Surrogate-model predictions

R-3m RbLaSe2(0001) on Fm-3m NaI(100) by estimated r2SCAN+rVV10 → interface separation energy 0.13 J/m^2
cubic Ti3AlN (110)/orthorhombic Cu2GeTe3 (010) interface by estimated r2SCAN+rVV10 → interface separation energy 3.12 J/m^2
P4/mmm MnIr(101) on I41/amd YSi2(001) by estimated r2SCAN+rVV10 → interface separation energy 3.61 J/m^2
cubic GaP (110)/tetragonal AgAlS2 (110) interface by estimated r2SCAN+rVV10 → interface separation energy 0.73 J/m^2
cubic TiRu (110)/tetragonal AgInSe2 (110) interface by estimated r2SCAN+rVV10 (remark: this method failed a lab check: work of separation) → interface separation energy 2.27 J/m^2
tetragonal Hf3Ge2 (110)/cubic Pt (111) interface by estimated r2SCAN+rVV10 → interface separation energy 5.33 J/m^2
cubic ZrN (100)/cubic C (110) interface by estimated r2SCAN+rVV10 (remark: this method failed a lab check: work of separation) → interface separation energy 3.48 J/m^2
orthorhombic FeAl6 (111)/rhombohedral B (01-12) interface by estimated r2SCAN+rVV10 (remark: this method failed a lab check: work of separation) → interface separation energy 3.35 J/m^2
I-4 Ni3P(110) on Fm-3m Xe(111) by estimated r2SCAN+rVV10 (remark: this method failed a lab check: work of separation) → interface separation energy 0.26 J/m^2
cubic Cu (111)/tetragonal HgI2 (001) interface by estimated r2SCAN+rVV10 (remark: this method failed a lab check: work of separation) → interface separation energy 1.05 J/m^2
Y (0001)/anti-anatase-structured Mo2N (001) interface by estimated r2SCAN+rVV10 (remark: this method has passed no lab check, and failed one on pairs that react) → work of interfacial separation per unit area 3.21 J/m^2
rhombohedral HgIn (11-20)/hexagonal Zr2InN (0001) interface by estimated r2SCAN+rVV10 → interface separation energy 2.9 J/m^2
tetragonal TaRu (110)/tetragonal ZnGa2Se4 (100) interface by estimated r2SCAN+rVV10 (remark: this method failed a lab check: work of separation) → interface separation energy 1.99 J/m^2
P63/mcm Zr5Si3(0001) on P6/mmm ThNi2(0001) by estimated r2SCAN+rVV10 → interface separation energy 4.27 J/m^2
hexagonal ScB2 (10-11)/hexagonal Zr (0001) interface by estimated r2SCAN+rVV10 → interface separation energy 3.74 J/m^2
P63/mmc Hf(0001) on Fd-3m Ge(111) by estimated r2SCAN+rVV10 (remark: this method failed a lab check: work of separation) → interface separation energy 3.07 J/m^2
cubic SrTl (111)/tetragonal Hf3Ge2 (110) interface by estimated r2SCAN+rVV10 → interface separation energy 2.33 J/m^2
tetragonal TiAlN2 (001) [rock salt (100)]/monoclinic ScNbO4 (110) interface by estimated r2SCAN+rVV10 (remark: this method failed a lab check: work of separation) → interface separation energy 1.86 J/m^2
Pm-3m NbO(100) on C2/m Ni3Sn4(001) by estimated r2SCAN+rVV10 → interface separation energy 2.9 J/m^2
orthorhombic ScSi (010)/hexagonal Nb3S4 (10-10) interface by estimated r2SCAN+rVV10 → interface separation energy 1.61 J/m^2
tetragonal Pt2Si (112)/cubic CoAl2O4 (110) interface by estimated r2SCAN+rVV10 (remark: this method failed a lab check: work of separation) → interface separation energy 1.47 J/m^2
Pnnm CrB4(001) on P4/mbm V3B2(100) by estimated r2SCAN+rVV10 → interface separation energy 5.69 J/m^2
cubic TmAu (100)/tetragonal RuO2 (101) interface by estimated r2SCAN+rVV10 → interface separation energy 4.59 J/m^2
tetragonal YSi2 (101)/hexagonal WC (10-11) interface by estimated r2SCAN+rVV10 → interface separation energy 3.2 J/m^2
orthorhombic K2SO4 (100)/orthorhombic LaBO3 (011) interface by estimated r2SCAN+rVV10 → interface separation energy 0.93 J/m^2
cubic CaF2 (111)/trigonal Nd2O3 (0001) interface by estimated r2SCAN+rVV10 → interface separation energy 1.42 J/m^2
orthorhombic K2SO4 (001)/monoclinic LaTaO4 (001) interface by estimated r2SCAN+rVV10 → interface separation energy 0.85 J/m^2
cubic Rh (111)/rhombohedral TlBiTe2 (0001) interface by estimated r2SCAN+rVV10 (remark: this method failed a lab check: work of separation) → interface separation energy 1 J/m^2
hexagonal ScB2 (10-11)/orthorhombic Nb2B3 (010) interface by estimated r2SCAN+rVV10 → interface separation energy 3.42 J/m^2
cubic NaI (100)/tetragonal GeO2 (100) interface by estimated r2SCAN+rVV10 → interface separation energy 0.32 J/m^2
cubic Li (111)/cubic CsAu (110) interface by estimated r2SCAN+rVV10 (remark: this method failed a lab check: work of separation) → interface separation energy 0.77 J/m^2
hexagonal NiAs (10-11)/orthorhombic TaB (010) interface by estimated r2SCAN+rVV10 → interface separation energy 4.6 J/m^2